Pca21 Bi2MoO6(100) on R-3c TeO3(0001) | ML-r2SCAN+rVV10 (remark: this method failed a lab check) | work of separation W_sep 2.3 J m-2
I-42m Cu2CdSiTe4(001) on Ima2 Ba2In2O5(100) | ML-r2SCAN+rVV10 (remark: this method failed a lab check) | work of separation W_sep 1.4 J m-2
P6/mmm LaCu2(10-11) on Pm-3m HoTl(111) | ML-r2SCAN+rVV10 (remark: this method failed a lab check) | work of separation W_sep 2.0 J m-2
R-3m Ti5Al2C3(0001) on I4/mmm VNi3(101), fit 4 | ML-r2SCAN+rVV10 (remark: this method failed a lab check) | work of separation W_sep 5.0 J m-2
Fm-3m Ca(100) on F-43m CuCl(110) | ML-r2SCAN+rVV10 (remark: this method failed a lab check) | work of separation W_sep 2.2 J m-2
I4/mcm CoSn2(100) on P6222 NbSi2(10-10) | ML-r2SCAN+rVV10 (remark: this method failed a lab check) | work of separation W_sep 2.4 J m-2
Im-3m Fe(110) on P63/mmc Tc(0001) | ML-r2SCAN+rVV10 (remark: this method failed a lab check) | work of separation W_sep 5.4 J m-2
R-3m Sb2Te3(0001) on Pnma Ca2GeO4(010) | ML-r2SCAN+rVV10 (remark: this method failed a lab check) | work of separation W_sep 0.4 J m-2